{"formula": "amorphous SiO2/HfO2 with a mixed-oxide dipole layer (50% Ca, 50% Sm)", "xc": "ML-r²SCAN", "remark": "a learned potential made the glass; this method failed a lab check; the HfO2 is largely crystalline", "threshold shift [V]": -0.722}
{"formula": "amorphous SiO2/HfO2 with a mixed-oxide dipole layer (75% Pa, 25% Ba)", "xc": "ML-r²SCAN", "remark": "a learned potential made the glass; this method failed a lab check; the HfO2 is largely crystalline", "threshold shift [V]": -0.457}
{"formula": "amorphous SiO2–HfO2 dielectric stack whose terbium oxide interlayer contains 10.9×10¹⁴ cations per square centimetre", "xc": "ML-r²SCAN", "remark": "a learned potential made the glass; this method failed a lab check; the HfO2 is largely crystalline", "threshold shift [V]": -0.410}
{"formula": "amorphous SiO2/HfO2 with an oxide layer of 75% Mo and 25% Ac", "xc": "ML-r²SCAN", "remark": "a learned potential made the glass; this method failed a lab check; the HfO2 is largely crystalline", "threshold shift [V]": -0.391}
{"formula": "amorphous SiO2/HfO2 with a mixed-oxide dipole layer (75% Lu, 25% P)", "xc": "ML-r²SCAN", "remark": "a learned potential made the glass; this method failed a lab check; the HfO2 is largely crystalline", "threshold shift [V]": -0.247}
{"formula": "amorphous SiO2/HfO2 with a mixed-oxide dipole layer (75% Sc, 25% Tl)", "xc": "ML-r²SCAN", "remark": "a learned potential made the glass; this method failed a lab check; the HfO2 is largely crystalline", "threshold shift [V]": -0.397}
{"formula": "amorphous SiO2/HfO2 with a mixed-oxide dipole layer (50% Ca, 50% U)", "xc": "ML-r²SCAN", "remark": "a learned potential made the glass; this method failed a lab check; the HfO2 is largely crystalline", "threshold shift [V]": -0.382}
{"formula": "amorphous SiO2/HfO2 with a mixed-oxide dipole layer (75% Mo, 25% Ge)", "xc": "ML-r²SCAN", "remark": "a learned potential made the glass; this method failed a lab check; the HfO2 is largely crystalline", "threshold shift [V]": -0.200}
{"formula": "amorphous SiO2/HfO2 with a mixed-oxide dipole layer (75% B, 25% Nb)", "xc": "ML-r²SCAN", "remark": "a learned potential made the glass; this method failed a lab check; the HfO2 is largely crystalline", "threshold shift [V]": -0.137}
{"formula": "amorphous SiO2/HfO2 with an oxide layer of 75% Na and 25% U", "xc": "ML-r²SCAN", "remark": "a learned potential made the glass; this method failed a lab check; the HfO2 is largely crystalline", "threshold shift [V]": -1.168}
{"formula": "a-SiO2/(Ra,Mg)Ox/a-HfO2 (interlayer with Ra:Mg = 50:50 and 10.9×10¹⁴ cations cm⁻²)", "xc": "ML-r²SCAN", "remark": "a learned potential made the glass; this method failed a lab check; the HfO2 is largely crystalline", "threshold shift [V]": -0.813}
{"formula": "amorphous SiO2/HfO2 with a mixed-oxide dipole layer (75% Al, 25% Sr)", "xc": "ML-r²SCAN", "remark": "a learned potential made the glass; this method failed a lab check; the HfO2 is largely crystalline", "threshold shift [V]": -0.286}
{"formula": "amorphous SiO2/HfO2 with a mixed-oxide dipole layer (75% Sn, 25% Al)", "xc": "ML-r²SCAN", "remark": "a learned potential made the glass; this method failed a lab check; the HfO2 is largely crystalline", "threshold shift [V]": 0.023}
{"formula": "amorphous SiO2/HfO2 with an oxide layer of 50% Nb and 50% Te", "xc": "ML-r²SCAN", "remark": "a learned potential made the glass; this method failed a lab check; the HfO2 is largely crystalline", "threshold shift [V]": -0.635}
{"formula": "a-SiO2/(Gd,Y)Ox/a-HfO2 (interlayer with Gd:Y = 50:50 and 3.6×10¹⁴ cations cm⁻²)", "xc": "ML-r²SCAN", "remark": "a learned potential made the glass; this method failed a lab check; the HfO2 is largely crystalline", "threshold shift [V]": -0.425}
{"formula": "amorphous SiO2/HfO2 with a mixed-oxide dipole layer (75% Gd, 25% V)", "xc": "ML-r²SCAN", "remark": "a learned potential made the glass; this method failed a lab check; the HfO2 is largely crystalline", "threshold shift [V]": -0.342}
{"formula": "amorphous SiO2/HfO2 with a mixed-oxide dipole layer (75% Ta, 25% Te)", "xc": "ML-r²SCAN", "remark": "a learned potential made the glass; this method failed a lab check; the HfO2 is largely crystalline", "threshold shift [V]": -0.527}
{"formula": "amorphous SiO2/HfO2 with an oxide layer of 75% Sc and 25% Lu", "xc": "ML-r²SCAN", "remark": "a learned potential made the glass; this method failed a lab check; the HfO2 is largely crystalline", "threshold shift [V]": -0.145}
{"formula": "amorphous SiO2–HfO2 dielectric stack whose tin oxide interlayer contains 3.6×10¹⁴ cations per square centimetre", "xc": "ML-r²SCAN", "remark": "a learned potential made the glass; this method failed a lab check; the HfO2 is largely crystalline", "threshold shift [V]": -0.016}
{"formula": "amorphous SiO2/HfO2 with a mixed-oxide dipole layer (75% Sn, 25% Ta)", "xc": "ML-r²SCAN", "remark": "a learned potential made the glass; this method failed a lab check; the HfO2 is largely crystalline", "threshold shift [V]": -0.092}
{"formula": "amorphous SiO2/HfO2 with a mixed-oxide dipole layer (50% Ba, 50% W)", "xc": "ML-r²SCAN", "remark": "a learned potential made the glass; this method failed a lab check; the HfO2 is largely crystalline", "threshold shift [V]": -0.815}
{"formula": "amorphous SiO2/HfO2 with a mixed-oxide dipole layer (50% Cs, 50% Na)", "xc": "ML-r²SCAN", "remark": "a learned potential made the glass; this method failed a lab check; the HfO2 is largely crystalline", "threshold shift [V]": -2.055}
{"formula": "amorphous SiO2/HfO2 with an oxide layer of 75% La and 25% Sm", "xc": "ML-r²SCAN", "remark": "a learned potential made the glass; this method failed a lab check; the HfO2 is largely crystalline", "threshold shift [V]": -0.613}
{"formula": "amorphous SiO2/HfO2 with a mixed-oxide dipole layer (75% P, 25% Pa)", "xc": "ML-r²SCAN", "remark": "a learned potential made the glass; this method failed a lab check; the HfO2 is largely crystalline", "threshold shift [V]": -0.555}
{"formula": "amorphous SiO2/HfO2 with a mixed-oxide dipole layer (75% Sc, 25% La)", "xc": "ML-r²SCAN", "remark": "a learned potential made the glass; this method failed a lab check; the HfO2 is largely crystalline", "threshold shift [V]": -0.282}
{"formula": "amorphous SiO2/HfO2 with a mixed-oxide dipole layer (75% B, 25% Bi)", "xc": "ML-r²SCAN", "remark": "a learned potential made the glass; this method failed a lab check; the HfO2 is largely crystalline", "threshold shift [V]": -0.454}
{"formula": "amorphous SiO2/HfO2 with a mixed-oxide dipole layer (75% Nb, 25% B)", "xc": "ML-r²SCAN", "remark": "a learned potential made the glass; this method failed a lab check; the HfO2 is largely crystalline", "threshold shift [V]": -0.222}
{"formula": "amorphous SiO2/HfO2 with a mixed-oxide dipole layer (50% Nd, 50% Th)", "xc": "ML-r²SCAN", "remark": "a learned potential made the glass; this method failed a lab check; the HfO2 is largely crystalline", "threshold shift [V]": -0.470}
{"formula": "amorphous SiO2/HfO2 with a mixed-oxide dipole layer (50% Mo, 50% Dy)", "xc": "ML-r²SCAN", "remark": "a learned potential made the glass; this method failed a lab check; the HfO2 is largely crystalline", "threshold shift [V]": -0.231}
{"formula": "amorphous SiO2–HfO2 dielectric stack whose tantalum oxide interlayer contains 10.9×10¹⁴ cations per square centimetre", "xc": "ML-r²SCAN", "remark": "a learned potential made the glass; this method failed a lab check; the HfO2 is largely crystalline", "threshold shift [V]": -0.220}
{"formula": "amorphous SiO2–HfO2 dielectric stack incorporating an interlayer of yttrium oxide", "xc": "ML-r²SCAN", "remark": "a learned potential made the glass; this method failed a lab check; the HfO2 is largely crystalline", "threshold shift [V]": -0.389}